# Machine-learning estimates for real and hypothetical materials

We ran ML-HSE06 on Ni₃(C₂O₄)(SeO₃)₂ [C2/m, no. 12] and found that its high-frequency dielectric constant is 3.34.
When the Si₀.₁₈₇₅Ge₀.₈₁₂₅–Si₀.₉₀₆₂₅Sn₀.₀₉₃₇₅ heterointerface, pseudomorphic on Si(001) is calculated with ML-HSE06 + spin-orbit coupling (remark: this method failed a lab check), the CBO (Si₀.₉₀₆₂₅Sn₀.₀₉₃₇₅ − Si₀.₁₈₇₅Ge₀.₈₁₂₅) is -0.33 eV.
We ran ML-HSE06 on arsenic substituting for sulfur in KPt₂S₃ [R-3m, no. 166] (remark: further charges may be stable) and found that its (0/-) defect level above the top of the valence band is 1.08 eV.
We ran ML-r2SCAN on the (010) surface of InSb(As2O7)2 [Pna21] and found that its VBM depth below vacuum is 8.65 eV.
We ran ML-r2SCAN+rVV10 on amorphous Si₀.₅₅Ba₀.₄Zn₀.₀₅O₁.₅₅ (remark: a learned potential made the glass) and found that its density (d) is 4.01 g/cm3.
We ran an ML model of a dielectric-dependent hybrid + spin-orbit coupling on the β-Al₀.₅Ga₁.₅O₃–β-Al₁.₂₅In₀.₅Ga₀.₂₅O₃ heterointerface, pseudomorphic on β-Al₀.₇₅In₀.₅Ga₀.₇₅O₃(001) (remark: this method failed a lab check) and found that its VBO (β-Al₀.₅Ga₁.₅O₃ − β-Al₁.₂₅In₀.₅Ga₀.₂₅O₃) is 0.23 eV.
We ran ML-r2SCAN on Ba₂AgZn₆Al [C2/m, no. 12] and found that its G is 16.0 GPa.
When a neutral nitrogen vacancy defect in Y₃N₄ [P4/mnc, no. 128] (nitrogen-rich environment) is calculated with ML-r2SCAN, the formation enthalpy is -0.05 eV.